Estimates from a network trained on simulations for real and hypothetical materials (not calculations).

formula; space group; method; states at Fermi level [per eV per atom]
Zr2MgMn3; P63/mmc; ML-PBEsol; 0.94